These calculated values have been blurred a little, so none is exact

approximate HSE06 predicts that C at an O site next to N in place of one O atom in monoclinic HfO2 (remark: a level of C_O–N_O may be missing) has a transition level above valence band (+3/+2) of 2.99 eV.